At the ML-HSEsol level, Sr6TeSe5 (C2/m) shows an estimated band-gap energy of 2.8 eV.

At the ML-HSE06 level, monoclinic Cu2Ti2O5 (Cm) shows an estimated band-gap energy of 2.3 eV.

At the ML-HSE06 level, MgGaAsSe (P-4m2) shows an estimated band-gap energy of 1.8 eV.

According to ML-HSE06, Sr2BiSbO6 (Fm-3m) has an estimated band-gap energy of 3.0 eV.

According to ML-HSE06, monoclinic AuCu3S (P2_1/m) has an estimated band-gap energy of 0.0 eV.

At the ML-HSE06 level, Sr2SnIrO6 (I4/m) shows an estimated band-gap energy of 1.2 eV.

According to ML-DD-r2SCANH with spin-orbit coupling, trigonal Pb3P6F20 (P-3c1) has an estimated band-gap energy of 6.4 eV.

According to ML-DD-r2SCANH, monoclinic LiBa2Mg2AlN4 (P2_1/c) has an estimated band-gap energy of 3.1 eV.

According to ML-HSE06, cubic KSrCoH6 (F-43m) has an estimated band-gap energy of 4.3 eV.

At the ML-HSE06 level, ZnBeI4 (I222) shows an estimated band-gap energy of 4.1 eV.

At the ML-HSE06 level, monoclinic Cr5O12 (P2_1/c) shows an estimated band-gap energy of 2.9 eV.

At the ML-HSE06 level, orthorhombic Ti8Fe7MoO16 (Amm2) shows an estimated band-gap energy of 0.1 eV.